Machine-learning estimates for real and hypothetical materials

## NaSrAsSe<sub>4</sub> in P2<sub>1</sub>/m
ML-r2SCAN+rVV10 shifted to the HSE06 gap results
refractive index at 589 nm: 2.73

## Sr<sub>3</sub>As<sub>4</sub> in Fdd2, As-site In
ML-DD-RSH-CAM results
remark: further charges may be stable
donor level (+1/0) below E<sub>c</sub>: 0.86 eV

## Pm-3m HfIr3(110) on Pnma SrZrO3(010), fit 2
ML-r2SCAN+rVV10 with HSE06 band edges results
remark: this method failed a lab check
hole injection barrier: 3.41 eV

## Fr3ICl2 in P-3m1
ML-r2SCAN + SOC results
CB spin-splitting coefficient α: 0.0000 eV Å

## PtP2 in Fm-3m, at 300 K
ML-DFT-r2SCAN results
κ<sub>ph</sub> with boundary scattering for 100 nm grains: 28.0 W/m-K

## Ba<sub>4</sub>IrAg<sub>3</sub> in Pm
ML-DFT-PBEsol results
atomic volume: 32.4 Å^3/atom

## Hf<sub>2</sub>Pd<sub>4</sub>Ga<sub>3</sub> in Fmm2
ML-DFT-r2SCAN results
N(E<sub>F</sub>) including spin-orbit coupling: 0.419 per eV per atom

## amorphous Hf<sub>0.66</sub>Ti<sub>0.27</sub>Al<sub>0.07</sub>O<sub>1.965</sub>
ML-r2SCAN with HSE06's shift results
remark: a learned potential made the glass; this method failed a lab check
refractive index at 633 nm: 2.152

## La<sub>2</sub>Pt<sub>2</sub>Mg in C2/m
ML-DFT-r2SCAN results
cohesive energy per atom with spin-orbit coupling (SOC): 4.96 eV atom⁻¹

## Nb<sub>3</sub>Fe<sub>4</sub>Ga in P4/mmm
ML-DFT-r2SCAN results
400–700 nm absorption cross section per volume of a sphere in water in the small-particle limit: 10.6 μm²/μm³

## Sr2HoVO6 in P21/c
ML-DFT-r2SCAN results
remark: 4f levels left out
predicted hydrostatic deformation potential of the lowest direct gap (dE/d ln V): -1.95 eV

## LaMgCu<sub>2</sub>Al in I-4m2
ML-DFT-r2SCAN results
optical reflectivity R at 633 nm: 61.5 %